Surrogate-model predictions for materials that may not exist (not first-principles results).

ML-r2SCAN with HSE06 band edges run on KTmO₂ in R3̄m, K self-interstitial (Kᵢ), at the allowed chemical potentials that minimize its formation energy (remark: further charges may be stable) finished: midgap formation energy = 3.6 eV
ML-r2SCAN+rVV10 run on ordered YTeSe₁.₅S₁.₅P in Pnma finished: conduction-band effective mass = 0.9 m_0